Calculated results with some random noise added

## zinc-blende BAs, -3 state of the In_B-V_B pair
approximate r2SCAN results
remark: The r2SCAN search in 216 sites also met a path whose top is at only about 3.4 eV
migration enthalpy (in all three dimensions): 3.48 eV

## Cu2O [Pn-3m], Zn_int in charge state +2, cuprite
approximate r2SCAN results
remark: In r2SCAN a form with the displaced host atom further from the guest, or the host further rearranged, lies up to 0.1 eV below the lowest compact form; The lowest form's or the saddle's largest moves, in the smaller cell and then in HSE06, add up to over 0.8 Å, so HSE06's value is less sure
diffusion barrier (in all three dimensions): 0.12 eV

## β-Ga2O3, F_O bound to a nearest-neighbour O vacancy, q = +3
approximate HSE06 results
remark: The guest and the vacancy have formal charges of one sign, so they may repel, and be kept together only by the definition
migration enthalpy (along [0 1 0]): 1.41 eV

## InP [F-43m], Fe migration by the vacancy mechanism, zinc-blende, on In's site, paired with a vacancy of In, charge -3, unpaired electrons: 5
approximate r2SCAN results
migration enthalpy (in all three dimensions): 1.28 eV

## InGaAs2, interstitial Al in charge state +3, ordered zinc-blende
approximate r2SCAN results
migration barrier (within the (0 0 1) plane): 1.39 eV

## rock-salt MgO, Na_Mg–V_Mg pair in the -3 charge state
approximate HSE06 results
remark: The guest and the vacancy have formal charges of one sign, so they may repel, and be kept together only by the definition
migration barrier (in all three dimensions): 1.86 eV

## GeO2 [P3121], Ti migration by the interstitial mechanism, α-quartz, charge +4
approximate HSE06 results
energy barrier for diffusion (excluding formation) (along [0 0 1]): 1.49 eV

## AlAs, diffusing He interstitials carrying total charge 0, zinc-blende
approximate r2SCAN results
hopping barrier for long-range diffusion (in all three dimensions): 0.95 eV

## zinc-blende CdTe, interstitial Mg atoms in the +2 charge state
approximate r2SCAN results
long-range migration barrier (in all three dimensions): 0.43 eV

## SrTiO3 [I4/mcm], Pd interstitial in charge state +2, tetragonal
approximate HSE06 results
migration barrier (in all three dimensions): 3.25 eV

## fluorite CaF2, Ge(i)(0)
approximate r2SCAN results
activation energy for migration (in all three dimensions): 0.65 eV

## GaAs [F-43m], Ti migration by the interstitial mechanism, zinc-blende, charge +2, unpaired electrons: 2
approximate r2SCAN results
hopping barrier for long-range diffusion (in all three dimensions): 1.48 eV

## HfZrO4 [Pc], Co interstitial [0], ordered ferroelectric, unpaired electrons: 1
approximate HSE06 results
migration barrier (along [1 0 0]): 1.75 eV

## SiC [F-43m], interstitial La atoms in the +3 charge state, 3C
approximate r2SCAN results
migration barrier (in all three dimensions): 3.34 eV

## Ta, vacancy-mediated Cu_Ta (V_Ta partner), bcc
approximate r2SCAN results
migration barrier (in all three dimensions): 1.36 eV

## La2O3 [P-3m1], arsenic migration by the interstitial mechanism, hexagonal, charge -1
approximate r2SCAN results
remark: The lowest form's or the saddle's largest moves, in the smaller cell and then in HSE06, add up to over 0.8 Å, so HSE06's value is less sure
kinetic barrier to long-range diffusion (within the (0 0 1) plane): 0.05 eV

## ZrO2 [P21/c], Sb migration by the interstitial mechanism, monoclinic, charge -1
approximate r2SCAN results
migration barrier (within the (1 0 0) plane): 1.33 eV

## ZrSiO4, diffusing Hf interstitials, q = +4, zircon-type
approximate r2SCAN results
hopping barrier for long-range diffusion (along [0 0 1]): 1.19 eV

## Y2O3 [Ia-3], migration of interstitial S, bixbyite, charge -2
approximate r2SCAN results
remark: In r2SCAN a form with the displaced host atom further from the guest, or the host further rearranged, lies up to 1.1 eV below the lowest compact form
activation energy for migration (in all three dimensions): 1.68 eV

## rhombohedral YOF, Mg_Y + V_Y complex with charge -4
approximate r2SCAN results
remark: 1 of the search's elastic bands or relaxations gave no result, which could hide a lower path; The guest and the vacancy have formal charges of one sign, so they may repel, and be kept together only by the definition
energy barrier for diffusion (excluding formation) (within the (0 0 1) plane): 2.69 eV

## bixbyite Sc2O3, mobile interstitial N [-3]
approximate r2SCAN results
remark: In r2SCAN a form with the displaced host atom further from the guest, or the host further rearranged, lies up to 0.3 eV below the lowest compact form
migration barrier (in all three dimensions): 2.46 eV

## Ge [Fd-3m], mobile interstitial B carrying total charge +1, diamond-cubic
approximate r2SCAN results
migration barrier (in all three dimensions): 0.88 eV

## Co [P63/mmc], Si_Co–V_Co complex, hcp
approximate r2SCAN results
migration enthalpy (within the (0 0 1) plane): 0.42 eV

## Cu [Fm-3m], O migration by the interstitial mechanism, fcc
approximate r2SCAN results
migration enthalpy (in all three dimensions): 0.34 eV